Surrogate-model predictions

* 4H-SiC [P63mc], single F atom replacing C immediately neighbouring the Bi_C substitutional defect: ML-predicted HSE06 (remark: shallow levels aren't counted) ε(-1/-2) referenced to the valence band edge 3.12 eV
* silicon, interstitial Cl atom with a single H interstitial as its nearest neighbour: ML-predicted HSE06 binding energy evaluated at mid-gap 1.27 eV
* monoclinic HfO2, complex of arsenic substituting for oxygen and molybdenum at a hafnium site: ML-HSE06 binding energy for As_O(+1) + Mo_Hf(+2) → As_O–Mo_Hf(+3) 0.24 eV
* α-GaN, Y on Ga's site next to interstitial F: ML-estimated HSE06 fixed-charge binding energy (q = +1) 0.55 eV